Estimates for ideal, clean interfaces

Al(001) on Nb2O5(111) (B-type pentoxide structure) was studied in estimated r2SCAN+rVV10 (remark: this method failed a lab check: a work of adhesion's change between two substrates), where its work of separation equals 1.37 J/m².
monoclinic CoGe (001)/cubic Pd<sub>3</sub>Sn (110) was studied in estimated r2SCAN+rVV10, where its work of separation equals 3.45 J/m².
Within estimated r2SCAN+rVV10, hexagonal Ti<sub>2</sub>InN (0001)/cubic ZrRh<sub>3</sub> (100) is found to have a work of separation of 5.82 J/m².
tetragonal NbIr (100)/rhombohedral AlF<sub>3</sub> (10-14) was studied in estimated r2SCAN+rVV10 (remark: this method failed a lab check: work of separation), where its work of separation equals 1.32 J/m².